According to ML-r2SCAN+U, NaNi2Fe3O4(BO3)2 (Pbam) has a saturation magnetization of 0.003 T.

According to ML-r²SCAN, ZrCaAs$_2$ (P4/nmm) has an interband imaginary permittivity ε″ at 1.25 eV of 14.6.